crystal; theory; interfacial energy σ [J m-2]
ScB2 deposited on ZnO (10-10); ML-r²SCAN; -1.93
AuGa deposited on InAlAs2 (001); ML-r²SCAN; 0.59
LaIr2 deposited on AlAs (001); ML-r²SCAN; 0.34
Zr2Rh deposited on 3C-SiC (100); ML-r²SCAN; 1.15
AuSn on AlGaSb2(110); ML-r²SCAN; 0.44
CoSn2 deposited on BP (001); ML-r²SCAN; 0.98
ScAs deposited on Ga2AsP (110); ML-r²SCAN; 0.84
Yb deposited on N-terminated diamond (100); ML-r²SCAN; 0.83
ErSi deposited on O-terminated diamond (100); ML-r²SCAN; -4.35
YIn on GaN(000-1); ML-r²SCAN; 0.36
WSi2 deposited on β-Ga2O3 (100); ML-r²SCAN; 1.35
HfGe2 deposited on GaP (100); ML-r²SCAN; 0.28